Task: estimate the ML-r2SCAN+rVV10 result for BrI2V (space group C2/m, no. 12).
Answer: estimated band gap 0.41 eV

Q: What does ML-r2SCAN+rVV10 give for Ag2HgO4Si (space group Pc, no. 7)?
A: The estimated band gap is 0.32 eV.

Q: What does ML-r2SCAN+U give for ordered Hf0.5Zr0.5V2O5 (space group Pmc21, no. 26)?
A: The estimated band gap is 0.90 eV.

Task: estimate the ML-r2SCAN meta-GGA result for La3Pt5Si (space group Imma, no. 74).
Answer: estimated band gap 0.00 eV

Q: What does ML-r2SCAN meta-GGA give for Au8B8Ca4Sc3Tm (space group P1, no. 1) (remark: 4f levels left out)?
A: The estimated band gap is 0.00 eV.

Task: estimate the ML-r2SCAN meta-GGA result for Ge3K4O9Pb (space group C2, no. 5).
Answer: estimated band gap 3.91 eV

Task: estimate the ML-r2SCAN meta-GGA result for AsNi3PrS4 (space group Fmmm, no. 69) (remark: 4f levels left out).
Answer: estimated band gap 0.00 eV

Task: estimate the ML-r2SCAN+rVV10 result for Ca4Sb3 (space group Pbam).
Answer: estimated band gap 0.44 eV

Q: What does ML-r2SCAN+rVV10 give for BrC8K8N3O2S (space group P-1, no. 2)?
A: The estimated band gap is 3.28 eV.

Q: What does ML-r2SCAN+U give for Cr5Mn7O16 (space group P-1, no. 2)?
A: The estimated band gap is 0.99 eV.

Q: What does ML-r2SCAN meta-GGA give for Mg5O15V4 (space group P3, no. 143)?
A: The estimated band gap is 2.53 eV.

Q: What does ML-r2SCAN+rVV10 give for In2MgSe4 (space group P-3c1, no. 165)?
A: The estimated band gap is 0.99 eV.